CoLa$_{2}$Mo$_{2}$O$_{12}$Sr$_{2}$ (space group No. 166) by ML-r²SCAN+U shifted to the HSE06 gap → refractive-index anisotropy at 589 nm 0.108
Br$_{6}$GaSn$_{2}$Tl (space group No. 146) by ML-r²SCAN+rVV10 shifted to the HSE06 gap → refractive-index anisotropy at 589 nm 0.069
C$_{12}$H$_{8}$N$_{2}$NaO$_{8}$P (space group No. 2) by ML-r²SCAN+rVV10 shifted to the HSE06 gap → refractive-index anisotropy at 589 nm 0.44
Ba3Y2MoO9 (space group P-1) by ML-r²SCAN shifted to the HSE06 gap → refractive-index anisotropy at 589 nm 0.0100
Cl$_{10}$Na$_{4}$ORu$_{2}$ (space group No. 139) by ML-r²SCAN+rVV10 shifted to the HSE06 gap → refractive-index anisotropy at 589 nm 1.62
KS$_{4}$TaTl$_{2}$ (space group No. 31) by ML-r²SCAN+rVV10 shifted to the HSE06 gap → refractive-index anisotropy at 589 nm 0.214
Gd$_{2}$O$_{14}$S$_{2}$Se$_{2}$Zn (space group No. 2) by ML-r²SCAN shifted to the HSE06 gap → refractive-index anisotropy at 589 nm 0.063
KErS2 (space group R-3m) by ML-r²SCAN+rVV10 shifted to the HSE06 gap → refractive-index anisotropy at 589 nm 0.125
GdAlSb2Mo2O12 (space group Pm) by ML-r²SCAN shifted to the HSE06 gap → refractive-index anisotropy at 589 nm 0.092
Mg3Ti2O7 (space group P-1) by ML-r²SCAN shifted to the HSE06 gap → refractive-index anisotropy at 589 nm 0.107
BiO$_{8}$V$_{2}$Y (space group No. 119) by ML-r²SCAN shifted to the HSE06 gap → refractive-index anisotropy at 589 nm 0.222
AlNaO$_{3}$Rb$_{2}$ (space group No. 2) by ML-r²SCAN+rVV10 shifted to the HSE06 gap → refractive-index anisotropy at 589 nm 0.0211